Machine-learning estimates, not calculations

β-Ga2O3, Mo_i, q = +3 | surrogate r2SCAN | migration energy 1.41 eV